Surrogate-model predictions

film of monoclinic Nb₂Se (100) on hexagonal close-packed Lu (0001)
functional: surrogate r2SCAN+rVV10
work of separation (WoS): 2.63 J/m^2

film of hexagonal Tc (0001) on tetragonal BaNb₇O₉ (001)
functional: surrogate r2SCAN+rVV10
work of separation (WoS): 1.85 J/m^2

film of cubic YPt₃ (100) on monoclinic Sr₂Ru₃O₁₀ (101̄)
functional: surrogate r2SCAN+rVV10
work of separation (WoS): 3.59 J/m^2

film of rhombohedral Al₂O₃ (011̄2) on monoclinic TiS₃ (101̄)
functional: surrogate r2SCAN+rVV10
work of separation (WoS): 0.53 J/m^2

Pd (111) deposited on SiC (112̄0) (4H type)
functional: surrogate r2SCAN+rVV10
remark: this method failed its lab check
interfacial cleavage energy: 3.76 J/m^2

Os (0001) deposited on anti-CdI2-type Nb₂C (0001)
functional: surrogate r2SCAN+rVV10
remark: this method has passed no lab check, and failed one on pairs that react
interfacial cleavage energy: 6.02 J/m^2

film of CsCl-type HoRh (111) on rhombohedral RbLuS₂ (0001)
functional: surrogate r2SCAN+rVV10
remark: this method failed a lab check: work of separation
work of separation (WoS): 0.43 J/m^2

film of hexagonal Mo₂GaC (0001) on trigonal TiSe₂ (0001)
functional: surrogate r2SCAN+rVV10
work of separation (WoS): 2.39 J/m^2